Estimates for ideal, clean interfaces

{"formula": "fcc Pd(100) on top of cubic TiW(110) [bcc (110)]", "xc": "surrogate r²SCAN+rVV10", "work of separation [J m-2]": 5.35}
{"formula": "cubic Ir(111) on top of hexagonal BaAg5(10-10)", "xc": "surrogate r²SCAN+rVV10", "work of separation [J m-2]": 2.65}
{"formula": "CsCl-type NdCd(110) on top of tetragonal Zr3Te(100)", "xc": "surrogate r²SCAN+rVV10", "work of separation [J m-2]": 2.26}
{"formula": "cubic GaP(100) on top of trigonal SrSb2O6(10-12)", "xc": "surrogate r²SCAN+rVV10", "work of separation [J m-2]": 1.83}
{"formula": "tetragonal Zr2Si(101) on top of tetragonal Ta3B2(111)", "xc": "surrogate r²SCAN+rVV10", "work of separation [J m-2]": 4.27}
{"formula": "hcp Tl(10-10) on top of bcc Mo(100)", "xc": "surrogate r²SCAN+rVV10", "work of separation [J m-2]": 2.55}
{"formula": "P-3m1 TiTe2(0001) on F-43m AlP(100)", "xc": "surrogate r²SCAN+rVV10", "remark": "this method failed a lab check: work of separation", "work of separation [J m-2]": 0.37}
{"formula": "orthorhombic Ti9Se2(100) on top of cubic TiC(100)", "xc": "surrogate r²SCAN+rVV10", "work of separation [J m-2]": 3.75}
{"formula": "film of Tl(0001) on bixbyite-structured In2O3(110)", "xc": "surrogate r²SCAN+rVV10", "remark": "this method failed a lab check: a work of adhesion's change between two substrates", "work of separation [J m-2]": 1.01}
{"formula": "Pd(001) on Ta3N5(110) (pseudobrookite structure)", "xc": "surrogate r²SCAN+rVV10", "remark": "this method failed its lab check", "work of separation [J m-2]": 2.16}
{"formula": "I4/mmm In(101) on P6/mmm CoSn(10-10)", "xc": "surrogate r²SCAN+rVV10", "work of separation [J m-2]": 1.92}
{"formula": "orthorhombic SrSn(010) on top of tetragonal Ta5Si3(110)", "xc": "surrogate r²SCAN+rVV10", "work of separation [J m-2]": 1.8}
{"formula": "cubic MgPd(110) on top of tetragonal TeO2(101)", "xc": "surrogate r²SCAN+rVV10", "remark": "this method failed a lab check: work of separation", "work of separation [J m-2]": 1.85}
{"formula": "hexagonal Hf(10-11) on top of fcc Ag(111)", "xc": "surrogate r²SCAN+rVV10", "work of separation [J m-2]": 2.94}
{"formula": "tetragonal Zr2Ni(211) on top of fcc Ag(111)", "xc": "surrogate r²SCAN+rVV10", "work of separation [J m-2]": 2.74}
{"formula": "tetragonal Mo2B(001) on top of orthorhombic CoB(210)", "xc": "surrogate r²SCAN+rVV10", "work of separation [J m-2]": 5.19}
{"formula": "cubic SrTl(100) on top of orthorhombic LaRh(010)", "xc": "surrogate r²SCAN+rVV10", "work of separation [J m-2]": 1.89}
{"formula": "P63/mmc Sr(0001) on F-43m InAs(110)", "xc": "surrogate r²SCAN+rVV10", "remark": "this method failed a lab check: work of separation", "work of separation [J m-2]": 1.48}
{"formula": "β′-TaRu(111) on top of tetragonal Ta2B(211)", "xc": "surrogate r²SCAN+rVV10", "work of separation [J m-2]": 4.94}
{"formula": "γ′-Cu3Al(001) on top of fcc Ag(111)", "xc": "surrogate r²SCAN+rVV10", "work of separation [J m-2]": 2.38}
{"formula": "Fm-3m Cs2GeF6(111) on P63/mmc MoTe2(0001)", "xc": "surrogate r²SCAN+rVV10", "work of separation [J m-2]": 0.2}
{"formula": "PuBr3-type DyCl3(010) on top of rhombohedral Bi2Te3(0001)", "xc": "surrogate r²SCAN+rVV10", "work of separation [J m-2]": 0.19}
{"formula": "P63/mmc ZrNi3(0001) on Pnma PbBr2(001)", "xc": "surrogate r²SCAN+rVV10", "remark": "this method failed a lab check: work of separation", "work of separation [J m-2]": 1.34}
{"formula": "orthorhombic CaTi2O4(001) on top of cubic NbC(100)", "xc": "surrogate r²SCAN+rVV10", "work of separation [J m-2]": 1.41}
{"formula": "L12 ThRh3(100) on top of hexagonal Co(0001)", "xc": "surrogate r²SCAN+rVV10", "work of separation [J m-2]": 4.16}
{"formula": "hexagonal Pt2B(0001) on top of rhombohedral PtTe(0001)", "xc": "surrogate r²SCAN+rVV10", "work of separation [J m-2]": 1.99}
{"formula": "orthorhombic GeSe(001) on top of cubic BaF2(110)", "xc": "surrogate r²SCAN+rVV10", "work of separation [J m-2]": 0.21}
{"formula": "film of Co(0001) on Al-ended Ta2AlC(0001)", "xc": "surrogate r²SCAN+rVV10", "remark": "this method has passed no lab check, and failed one on pairs that react", "work of separation [J m-2]": 3.9}
{"formula": "trigonal Pr2O2S(0001) on top of orthorhombic Pb3O4(110)", "xc": "surrogate r²SCAN+rVV10", "work of separation [J m-2]": 0.74}
{"formula": "tetragonal BaO2(001) on top of tetragonal LaCuOS(101)", "xc": "surrogate r²SCAN+rVV10", "work of separation [J m-2]": 0.79}
{"formula": "α-Pt2Si(101) on top of rock-salt TbAs(100)", "xc": "surrogate r²SCAN+rVV10", "work of separation [J m-2]": 1.75}
{"formula": "F-43m ScPtSb(110) on F-43m ThNiSn(110)", "xc": "surrogate r²SCAN+rVV10", "work of separation [J m-2]": 3.13}